# Predictions of a model fitted to DFT for known or invented materials (not simulated directly)

[ML-r2SCAN+rVV10] ZrNb2O7 (P21/c): formation energy per atom = -3.2 eV/atom
[ML-r²SCAN] SrP3 (C2/m, no. 12), at a temperature of 300 K: lattice thermal conductivity κ_pure of isotopically pure material = 2.8 W/m·K
[ML-r²SCAN] Ti5Nb5Bi6 (Amm2): Drude plasma energy ħΩ_p = 1.8 eV
[ML-HSE06] Rb2BeSiS4 (C2/c, no. 15): formation energy per atom = -1.2 eV/atom